Ti9Ni8Sn3Ir4 in Pmn21 / ML-DFT-r2SCAN / unscreened plasma frequency: 1.6 eV
In0.125Al0.6875Ga0.1875Sb/In0.375Al0.625As0.125Sb0.875 interface, (001) orientation, at the in-plane lattice constant of GaSb / ML-HSE06+SOC (remark: this method failed a lab check) / valence-band offset (In0.125Al0.6875Ga0.1875Sb minus In0.375Al0.625As0.125Sb0.875): 0.0 eV
ZnV2O6 in Pmc21 / ML-r2SCAN+U / B0: 98 GPa
Pd3Sn2Si in Cmc21 / ML-DFT-r2SCAN / E_form: -0.5 eV/atom
Pb3TiZrO in F-43m, #216 / ML-DFT-r2SCAN / electrical resistivity at 300 K: 77 μΩ-cm
InAl3As4 in P-43m, As vacancy / ML-DD-RSH-CAM (remark: further charges may be stable) / charge-state transition level (0/−) referenced to the VBM: 1.5 eV
YRh2/AlN(0001) / ML-DFT-r2SCAN / interface energy per unit area: 1.6 J/m2
Fe2Ca3O5 in Immm, #71, (130) facet, from the bulk band edges / ML-DFT-HSE06 / IP: 3.8 eV
stack with a mixed oxide of boron (75%) and promethium (25%) between amorphous SiO2 and amorphous HfO2 / ML-DFT-r2SCAN (remark: a learned potential made the glass; this method failed a lab check; the HfO2 is largely crystalline) / shift in threshold voltage: -0.29 V
LaLuO3/SrHfO3 on PbSnO3(001) / an ML model of a dielectric-dependent hybrid+SOC (remark: this method failed a lab check) / conduction-band offset (SrHfO3 minus LaLuO3): -1.1 eV
TeO2(110)/KH(100) junction, coincidence cell 2 / ML-r2SCAN+rVV10 with HSE06 band edges / valence-band offset (TeO2 minus KH): -0.7 eV
CsCoNpSe3 in Cmcm, at 300 K / ML-r2SCAN+rVV10 / isotopically pure lattice thermal conductivity: 1.9 W/mK
TiBe3Fe2N4 in C2/c, Ti and N on each other's sites, charge: 0 / ML-DFT-r2SCAN / formation energy of a close antisite pair: 8.1 eV
Al5Bi3O12 in Ia-3d, #230, N(O) defect / ML-r2SCAN with HSE06 band edges (remark: further charges may be stable) / charge-state transition level (0/−) referenced to the VBM: 1.0 eV
43.9In2O3·36HfO2·20.1SiO2 glass / ML-r2SCAN+rVV10 (remark: a learned potential made the glass) / tensile modulus: 108 GPa
Cmcm TiSi2(021) on P63/mmc C(0001) / ML-r2SCAN+rVV10 (remark: this method failed a lab check) / work of separation W_sep: 0.3 J/m2
CdI2O6 bilayer / ML-r2SCAN+rVV10 (remark: this method failed a lab check) / ideal work of separation: 0.79 J/m2
WMoCO8 in P-3m1, #164 / ML-r2SCAN and r2SCAN+rVV10 / optical dielectric constant: 4.4
Ta5TiOs3N in R-3c / ML-DFT-r2SCAN / E_form: -0.7 eV/atom
GdNaFr2F6 in Fm-3m, #225 / ML-DFT-r2SCAN / B0: 38 GPa
PaZrGe4 in P-31m, #162 / ML-DFT-r2SCAN / rigidity modulus: 70 GPa
β-Ga1.25Al0.75O3/β-Al0.25In0.25Ga1.5O3 interface, (001) orientation, at the in-plane lattice constant of β-Al1.25Ga0.75O3 / an ML model of a dielectric-dependent hybrid+SOC (remark: this method failed a lab check) / valence-band offset (β-Al0.75Ga1.25O3 minus β-Al0.25In0.25Ga1.5O3): -0.1 eV
Ti in the Ru matrix (T = 600 K) / ML-DFT-r2SCAN / ΔG_seg at grain boundaries: -0.3 eV
Ag2Rb4O3 in P1, #1, at a temperature of 300 K / ML-r2SCAN+rVV10 / isotopically pure lattice thermal conductivity: 0.8 W/mK